Estimated by a model fitted to DFT

Crystal; Functional; Remark; Work of separation [J/m^2]
P21/m ZrTe3(001) on Fm-3m ScSe(100); ML-predicted r2SCAN+rVV10; -; 1.04
Pd₂Si (101̄0)/YB₆ (110); ML-predicted r2SCAN+rVV10; -; 2.52
Nb₂Se (100)/Nb₆C₅ (111̄); ML-predicted r2SCAN+rVV10; -; 2.46
TiAlN₂ (001) [rock salt (100)]/BaSnO₃ (100); ML-predicted r2SCAN+rVV10; this method failed a lab check: work of separation; 3.85
NdCd (110)/SrSn₂As₂ (0001); ML-predicted r2SCAN+rVV10; -; 1.13
C2/m TaSb2(20-1) on P4/mmm NbRu(101); ML-predicted r2SCAN+rVV10; -; 3.19
Nb₃Au (110)/K₂Se (110); ML-predicted r2SCAN+rVV10; this method failed a lab check: work of separation; 1.22
Na (110)/NdSe (100); ML-predicted r2SCAN+rVV10; -; 0.5
Ta₃B₂ (111)/TlInTe₂ (110); ML-predicted r2SCAN+rVV10; this method failed a lab check: work of separation; 2.49
V₂C (010)/Fe₃C (010); ML-predicted r2SCAN+rVV10; -; 5.31
LaPd₃ (100)/Rh (100); ML-predicted r2SCAN+rVV10; -; 4.14
LaMg₂ (100)/Ti₈C₅ (011̄2); ML-predicted r2SCAN+rVV10; -; 2.17